Formula, Symmetry, System, Method, Remark, Conduction band minimum below the vacuum level [eV]
rubidium lithium praseodymium sulfide RbLiPr2S4, Pnnm, "(100)-oriented surface, from the bulk band edges", ML-HSE06, 4f levels left out, 2.7